Estimated by a model fitted to DFT

- PtS (101) (P4$_{2}$/mmc) deposited on MnO (100) (Fm$\bar{3}$m): estimated r2SCAN+rVV10 work of interfacial separation 0.92 J m-2
- YTaO$_{4}$ (010) (P2/c) deposited on RbErO$_{2}$ (10$\bar{1}$4) (R$\bar{3}$m): estimated r2SCAN+rVV10 work of interfacial separation 0.99 J m-2